Surrogate-model predictions for known or invented materials (not first-principles results)

GeSe in R3m, P-for-Ge substitution (P_{Ge}) by ML-HSE (remark: further charges may be stable) → transition level above valence band (+1/0) 0.64 eV
Hg2GeO4 in Fddd, V on Ge's site by ML-HSE (remark: further charges may be stable) → transition level above valence band (+1/0) 2.24 eV
Li4Y3ScS8 in P-1, F on S's site by ML-r2SCAN+rVV10 with HSE06 band edges (remark: further charges may be stable) → transition level above valence band (+1/0) 2.75 eV
SnF4 in P2_1/c, F interstitial (F_{i}) by ML-r2SCAN with HSE06 band edges (remark: further charges may be stable) → transition level above valence band (+1/0) 1.75 eV
Ga3GeSbAs2 in Pmn2_1, As interstitial (As_{i}) by ML-HSE (remark: further charges may be stable) → transition level above valence band (+1/0) 0.23 eV
ScVO4 in I4_1/a, F-for-O substitution (F_{O}) by ML-HSE (remark: further charges may be stable) → transition level above valence band (+1/0) 2.24 eV
BaSb2O6 in P-31m, interstitial H by ML-DD-RSH-CAM (remark: further charges may be stable) → transition level above valence band (+1/0) 6.18 eV
monoclinic ZnWO4, H in an interstitial position (H_{i}) by ML-r2SCAN with HSE06 band edges (remark: further charges may be stable) → transition level above valence band (+1/0) 3.92 eV